* TaIr₃/BP(001) stack: ML-r2SCAN with HSE06 band edges (remark: this method failed a lab check) electron barrier 1.24 eV
* ScCu2Ga on GaN(0001): ML-r2SCAN with HSE06 band edges (remark: this method failed a lab check) electron barrier 1.01 eV
* Au₅Sn/3C-SiC(001) stack: ML-r2SCAN with HSE06 band edges (remark: this method failed a lab check) electron barrier 0.33 eV
* NbCr₂/Si(111) stack, with segregated Ba: ML-r2SCAN with HSE06 band edges (remark: this method failed a lab check) electron barrier 0.29 eV
* HfGa₃/AlN(0001̄) stack: ML-r2SCAN with HSE06 band edges (remark: this method failed a lab check) electron barrier 2.34 eV
* Pt3Zn on 6H-SiC(0001): ML-r2SCAN with HSE06 band edges (remark: this method failed a lab check) electron barrier 1.64 eV
* RhSn₂/Si(001) stack, with segregated S: ML-r2SCAN with HSE06 band edges (remark: this method failed a lab check) electron barrier 0.53 eV
* Ru₂B₃/ZnTe(110) stack: ML-r2SCAN with HSE06 band edges (remark: this method failed a lab check) electron barrier 0.95 eV
* NbPt2 on ZnO(000-1): ML-r2SCAN with HSE06 band edges (remark: this method failed a lab check) electron barrier 0.41 eV
* TiCu/BP(001) stack: ML-r2SCAN with HSE06 band edges (remark: this method failed a lab check) electron barrier 0.85 eV
* NbIr/SiGe(001) stack: ML-r2SCAN with HSE06 band edges (remark: this method failed a lab check) electron barrier 0.64 eV
* TiGa₃/ZnO(0001) stack: ML-r2SCAN with HSE06 band edges (remark: this method failed a lab check) electron barrier -0.82 eV
* ZrAl₃/ZnO(101̄0) stack: ML-r2SCAN with HSE06 band edges (remark: this method failed a lab check) electron barrier -0.35 eV
* VIr₃/H-terminated diamond(110) stack: ML-r2SCAN with HSE06 band edges (remark: this method failed a lab check) electron barrier 4.87 eV
* NbAl3 on H-terminated diamond(110): ML-r2SCAN with HSE06 band edges (remark: this method failed a lab check) electron barrier 4.91 eV
* YZn₁₂/InP(001) stack: ML-r2SCAN with HSE06 band edges (remark: this method failed a lab check) electron barrier 0.22 eV
* Mg₂La/InGaP₂(110) stack: ML-r2SCAN with HSE06 band edges (remark: this method failed a lab check) electron barrier 0.71 eV
* Ti₂In₅/GaN(0001) stack: ML-r2SCAN with HSE06 band edges (remark: this method failed a lab check) electron barrier 0.67 eV
* CaAl₂/6H-SiC(0001̄) stack: ML-r2SCAN with HSE06 band edges (remark: this method failed a lab check) electron barrier 1.69 eV
* Fe₃Pt/BAs(001) stack: ML-r2SCAN with HSE06 band edges (remark: this method failed a lab check) electron barrier 1.25 eV
* Sc₅Sn₃/O-terminated diamond(001) stack: ML-r2SCAN with HSE06 band edges (remark: this method failed a lab check) electron barrier 3.30 eV
* MoNi₃/3C-SiC(001) stack: ML-r2SCAN with HSE06 band edges (remark: this method failed a lab check) electron barrier 0.70 eV
* HfH2 on SiGe(001): ML-r2SCAN with HSE06 band edges (remark: this method failed a lab check) electron barrier 0.49 eV
* Ti₂N/Ga₂AsSb(001) stack: ML-r2SCAN with HSE06 band edges (remark: this method failed a lab check) electron barrier 0.10 eV